Rough figures, taken from calculations and perturbed at random.

The predicted hole barrier for P6₃/mmc K₃Sb (10-10) covered by P6₂22 NbSi₂ (0001) (remark: this method failed a lab check: a barrier's change between two metals on one substrate), using approximate r2SCAN+rVV10 with HSE06 band edges, is 1.35 eV.
Based on approximate HSE06 + spin-orbit coupling, the segregation energy from the bulk for substitutional Se on Si site 1 of plane 1, with 4 Si nearest neighbors, in sample 2 of an amorphous Ti₀.₃₃Si₀.₆₇ contact to Si is estimated at -1.75 eV.
Question: For vacancy-mediated aluminum diffusion on the silicon sublattice in SiC (F-43m, 3C, q=-1) (remark: The program warned of excitonic_instability at the lowest form or on the highest hop, so an electronic state may not be the lowest; At the highest saddle the closed shell isn't the lowest electronic state; If the spin changes on the way, to 2 unpaired electrons, the barrier in r2SCAN could be as low as 4.79 eV; If the spin changes on the way, to 2 unpaired electrons, the barrier in HSE06 could be as low as 5.42 eV), what is the top of the highest hop in which the guest moves in approximate DFT-r2SCAN? Answer: about 4.14 eV.
Approximate DFT-HSE06 puts the transition level below conduction band (+1/-1) for the sulfur-antimony pair (S(Ge)–Sb(Ge)) in diamond-cubic Ge (Fd-3m) (remark: at or just beyond a band edge in HSE06) at about 0.42 eV.
[approximate DFT-r2SCAN] The migration barrier (along [1 0 0]) for arsenic hopping between interstitial positions in HfO₂ (Pca2₁, polar orthorhombic, q=-1) is about 0.37 eV.
Our approximate r2SCAN+rVV10 with HSE06 band edges estimate of the conduction offset (film less substrate) for P6₃mc GaN (11-20) on R-3 MnTiO₃ (01-12) is -0.45 eV.
In this work, the segregation energy (from the interior of Ge) for In substituting for Ge at the interface between GaAs and the Ge(110) substrate (areal density 1.46 × 10¹⁴ cm⁻²) at the approximate DFT-HSE06 level is -0.2 eV.
When the boron-nitrogen pair (B(C)–N(C)) in 4H-SiC is treated with approximate DFT-HSE06, the binding energy (positive if they attract) (between neutral defects) is 3.05 eV.
Within the approximate r2SCAN (VASP, relaxed) approximation, the segregation energy from the bulk for As for Si in plane 1 (site 1, with 3 Ti, 2 Ge and 1 Si as neighbours) at a contact of amorphous Ti0.62(Si,Ge)0.38 on Si0.5Ge0.5, sample 3 takes the value about -1.3 eV.
For the germanium-nitrogen pair (Ge(In)–N(O)) in bixbyite In₂O₃ (Ia-3), the approximate DFT-HSE06 binding energy (positive if they attract) (between neutral defects) is 1.39 eV.
The approximate DFT-HSE06 functional places the binding energy (positive if they attract) (between neutral defects) for N on C's site next to S on C's site in C (Fd-3m) at about 2.1 eV.
With the approximate DFT-r2SCAN functional, the migration barrier (in all three dimensions) for copper hopping between interstitial positions in AlAs (F-43m, zinc-blende, q=+1) works out to 0.00 eV.
When the yttrium-yttrium pair (Y(Al)–Y(Al)) in wurtzite AlN (P6₃mc) is treated with approximate DFT-HSE06, the binding energy (positive if they attract) (between neutral defects) is 0.0 eV.
If you need the hole barrier for P-1 Mg₂V₂O₇ (001) covered by I4/mmm Gd₂BiO₂ (103) (remark: this method failed a lab check: a barrier's change between two metals on one substrate; 4f levels left out), approximate r2SCAN+rVV10 with HSE06 band edges gives about 3.71 eV.
[approximate DFT-HSE06] The transition level below conduction band (0/-2) for the sodium-hydrogen pair (Na(Ca)–Hᵢ) in fluorite CaF₂ is 2.6 eV.
For a system consisting of the cadmium-fluorine pair (Cd(Ga)–Fᵢ) in wurtzite GaN (remark: Cd_Ga–F_i can rearrange into a lower defect; F_i can rearrange into a lower defect), the approximate DFT-HSE06 binding energy (positive if they attract) (between neutral defects) is about 1.08 eV.
Entry for Mn on Ga's site next to interstitial H in wurtzite GaN (P63mc): approximate DFT-HSE06 binding energy (positive if they attract) (Mn_Ga(+1) + H_i(+1) → Mn_Ga–H_i(+2)) = about -0.04 eV.
When Ta migration by the vacancy mechanism in Rh (Fm-3m, fcc, on Rh's site, paired with a vacancy of Rh) is treated with approximate DFT-r2SCAN, the vacancy formation energy is about 2.05 eV.
